Machine-learning estimates:

α2-Ti3Al(10-10)/cubic RuS2(100) interface
functional: ML-r2SCAN+rVV10
remark: this method failed a lab check
work of separation: 3.66 J/m²

Sr2In4ZnSi3 (P-4m2, #115)
functional: ML-r²SCAN
energy of formation: -0.23 eV/atom

Rb8Sr3P2Cl24 (P1, #1)
functional: ML-r2SCAN+rVV10
remark: without LO-TO splitting
top optical phonon: 446 cm-1

LaPt2Zn3 (P6/mmm, #191)
functional: ML-HSE
predicted band gap: 0.00 eV

C15 YNi2(111)/tetragonal BaTe2(100) interface
functional: ML-r2SCAN+rVV10
remark: this method failed a lab check
work of separation: 2.29 J/m²

β-In0.25Ga1.75O3/β-Al1.5In0.5O3 heterostructure, pseudomorphic on β-Al1.5Ga0.5O3(010)
functional: an ML model of a dielectric-dependent hybrid + spin-orbit coupling
remark: this method failed a lab check
electron barrier from the first layer into the second: 1.08 eV

crystalline Mo3ZrN4 in contact with a-HfSiO4
functional: ML-r²SCAN
remark: a learned potential made the glass; this method failed a lab check
effective work function: 3.93 eV

BiTiSbO6 (Cm), (101) surface
functional: ML-r²SCAN
ionization energy: 6.86 eV

LiSb2ReO6 (P21/c, #14)
functional: ML-r²SCAN
mean electron mass: 2.8 m_e

K2CrRh2S6 (C2/m), (10-1) surface
functional: ML-r2SCAN+rVV10
surface energy: 0.55 J/m2

ferroelectric orthorhombic ZrO2, Al at an interstitial site
functional: an ML model of the study of a defect (r2SCAN, against HSE06's band edges)
remark: further charges may be stable
defect's formation energy in mid-gap, under the growth that favours it: -0.02 eV

monolayer SnSe on ZrSiSe
functional: ML-r2SCAN+rVV10 with HSE06 band edges
remark: this method failed a lab check
electron barrier: 1.40 eV